Calculated results with some random noise added

Within approximate HSE06, C on Al's site next to N on O's site in α-Al2O3 (remark: C_Al–N_O(+4) has rearranged away from the named sites) is found to have a transition level above valence band (+4/0) of 1.39 eV.
Within approximate r2SCAN, He in interstitial configuration in charge state 0 in C in Fd-3m (diamond-cubic) is found to have a rate-limiting migration barrier (in all three dimensions) of 2.12 eV.
Within approximate HSE06, B on Si's site next to interstitial C in 4H-SiC in P63mc is found to have an association energy for B_Si(-1) + C_i(0) → B_Si–C_i(-1) of 1.83 eV.
The first-neighbour pair formed by a single Si atom replacing Hf and Si at a site normally held by Hf in HfSiO4 in I41/amd was studied in approximate HSE06, where its binding energy for all-neutral constituents equals 1.06 eV.
Within approximate HSE06, the Nb_Zr-O_i complex in monoclinic ZrO2 (remark: Nb_Zr–O_i(+1) is lower with its parts further apart) is found to have a binding energy (positive if they attract) (Nb_Zr(+1) + O_i(0) → Nb_Zr–O_i(+1)) of -0.28 eV.
The S_O substitutional defect adjacent to the N-on-O substitution in monoclinic Ga2O3 was studied in approximate HSE06, where its binding energy (positive if they attract) (N_O(+1) + S_O(0) → N_O–S_O(+1)) equals 2.45 eV.
Within approximate HSE06, In on Ga's site next to Mn on Ga's site in wurtzite GaN in P63mc is found to have a binding energy evaluated at the valence band's top of 0.25 eV.
Ga on the In site paired with a Sn atom occupying an In site in cubic In2O3 was studied in approximate HSE06, where its neutral complex dissociation energy equals 0.18 eV.
A nearest-neighbor pair of a hydrogen atom at an interstitial site and hafnium in place of one germanium atom in quartz-type GeO2 was studied in approximate HSE06, where its binding energy for E_F pinned at the host's own trapped hole's level equals 0.02 eV.
The interstitial Pd atom in charge state 0 in ZrSiO4 (zircon-type) was studied in approximate r2SCAN, where its diffusion barrier (along [0 0 1]) equals 0.08 eV.
The nearest-neighbour configuration of an extra N atom between lattice sites and the Nb-on-Hf substitution in monoclinic HfO2 was studied in approximate HSE06 (remark: Nb_Hf–N_i(-2) can rearrange into a lower defect; Nb_Hf–N_i can rearrange into a lower defect), where its 0/-2 transition level relative to the CBM (downward) equals 2.32 eV.
Zr hopping via vacancies in Ni in Fm-3m (fcc, on Ni's site, paired with a vacancy of Ni) was studied in approximate r2SCAN, where its migration enthalpy (in all three dimensions) equals 1.35 eV.
Ga in place of one Hf atom paired with substitutional Y on the Hf sublattice in Hf0.5Zr0.5O2 in hafnia's polar orthorhombic form, with Hf and Zr in alternate (001) planes was studied in approximate HSE06 (remark: some electrons of Ga_Hf–Y_Hf(-4) may be the host's own; the host may rearrange around Ga_Hf–Y_Hf(-4)), where its transition level below conduction band (-2/-4) equals 0.17 eV.
Within approximate HSE06, Li on Al's site next to Y on Al's site in wurtzite AlN in P63mc is found to have a charge-neutral pair binding energy of 0.38 eV.
Within approximate HSE06, a vacancy on the Ga sublattice and a single Li atom replacing Zn on neighbouring sites in InGaZnO4 in P2/m (an ordered alloy) (remark: Li_Zn–v_Ga(-3) can rearrange into a lower defect; Li_Zn–v_Ga can rearrange into a lower defect; v_Ga(-2) can rearrange into a lower defect; v_Ga can rearrange into a lower defect) is found to have a binding energy of the -3 complex of -0.25 eV.
Ga on the Si sublattice immediately neighbouring Pt at a site normally held by Si in silicon was studied in approximate HSE06, where its CBM-referenced depth of ε(0/-1) equals 0.01 eV.
C interstitial in NiSi in Pnma (orthorhombic) was studied in approximate r2SCAN, where its kinetic barrier to long-range diffusion (along [1 0 0]) equals 0.89 eV.
Substitutional O on the N site in the first coordination shell of the H interstitial in β-Si3N4 was studied in approximate HSE06 (remark: the host may rearrange around O_N–H_i(0)), where its (0/-2) level measured from the valence band maximum equals 4.92 eV.
Vacancy-mediated Ti diffusion in InP in F-43m (zinc-blende, on In's site, paired with a vacancy of In, charge -2) was studied in approximate HSE06, where its migration barrier (in all three dimensions) equals 1.44 eV.
The interstitial Co atom with charge +1 in Y2O3 (bixbyite, unpaired electrons: 2) was studied in approximate r2SCAN, where its long-range migration barrier (in all three dimensions) equals 1.42 eV.
The H interstitial next to one N atom in place of a host B atom in hexagonal BN was studied in approximate HSE06 (remark: the host may rearrange around N_B–H_i(-1)), where its ε(-1/-2) above the valence band maximum equals 5.04 eV.
A vacancy on the Sb sublattice in the first coordination shell of Zn occupying one Ga site in zinc-blende GaSb in F-43m was studied in approximate HSE06 (remark: the host may rearrange around Zn_Ga–v_Sb(-2)), where its 0/-2 level relative to the VBM equals 0.76 eV.
Within approximate HSE06, the F_O-V_O pair in hexagonal La2O3 is found to have a thermodynamic charge transition level (-2/-3) from the valence band of 5.51 eV.
A carbon atom occupying an arsenic site beside a Be_B substitution in cubic BAs in F-43m was studied in approximate HSE06 (remark: Be_B–C_As(0) may not be converged), where its binding energy of the pair in charge state 0 equals 0.61 eV.